According to ML-r²SCAN+rVV10, the Cr(110)/rutile-structured ZnF₂(100) interface (remark: this method failed a lab check) has an interfacial work of separation of 1.73 J/m2. At the ML-r²SCAN+rVV10 level, the In(101)/La-terminated X1 oxyorthosilicate-structured La₂SiO₅(010) interface (remark: this method failed a lab check) shows an interfacial work of separation of 0.62 J/m2. At the ML-r²SCAN+rVV10 level, the Ni(111)/FeSi-structured CoSi(110) interface (remark: this method failed a lab check) shows an interfacial work of separation of 3.91 J/m2. According to ML-r²SCAN+rVV10, Al(111) on Ti-ended Ti5Si3(0001) (Mn5Si3 structure) (remark: this method failed a lab check) has an interfacial work of separation of 2.75 J/m2.